Estimates, from a fitted model

# ML-estimated band gap [electron volts]; ML-estimated formation enthalpy [eV atom⁻¹]; ML-estimated thermal conductivity [W/(m K)]
Tl0.88Na0.12CuSnSe3: 1.07, -0.41, 0.51
RbTl2TeO6: 2.27, -1.19, 1.6
Ge0.96In0.04S: 1.57, -0.35, 1.6
TaPO: 1.00, -1.78, 7.5
Cu0.97Tl0.03In3Te5: 0.87, -0.37, 1.6
Cs2Sn0.97Sc0.03I5.93: 1.25, -1.08, 0.42
Cu2GeS0.82Se2.18 [Cc]: 1.11, -0.31, 1.3
CdTiSe3: 0.64, -0.98, 0.9
KSrAs: 1.02, -0.94, 1.5
Li0.5Zn0.8Ge1.2Ga0.5N3: 3.22, -0.48, 10
Ti(GeO2)2: 1.77, -2.15, 2.4
Tl0.8In0.85Si0.15O2: 3.06, -1.61, 1.5
Tl2CrGaO4: 2.13, -1.66, 2.1
Pb0.9Ba0.1O2 [P4_2/mnm]: 1.72, -1.10, 6.0
Eu0.4Ca0.6Se: 2.43, -2.32, 2.9
Tl0.96Ag0.04BiTe2: 0.15, -0.26, 0.8
Sr0.03Mg1.97Ge: 0.67, -0.37, 5.0
TlYS2: 2.08, -1.69, 1.5
Ni0.75Mg0.25Cr2O4 [Fd-3m]: 2.83, -2.22, 8.0
AgBiCa2S4: 1.61, -1.29, 0.8
AgCu0.97Au0.03Ga2S4: 2.47, -0.68, 1.8
Ge2Ru [Fddd]: 0.37, -0.28, 6.5
SrSnN2 [R-3m]: 1.90, -0.57, 7.3
Cd0.93Ga0.07O: 2.73, -1.38, 5.0
Li2Ga2SnS6 [Cc]: 3.19, -1.00, 2.5
Ba4.95Eu0.05Ta2Cl2O9: 4.22, -3.21, 1.7
Ga4Hg4GeSe12: 1.70, -0.50, 0.8
C16H22Br6F2Na2Ti: 2.43, -0.32, 1.8
InCuS0.44Se1.56: 1.09, -0.53, 2.9
LiK3GeO4: 4.85, -2.05, 1.3
Sr1.9Si0.1MoO4: 0.69, -2.80, 4.6
Cs2PbF4: 5.17, -2.66, 0.69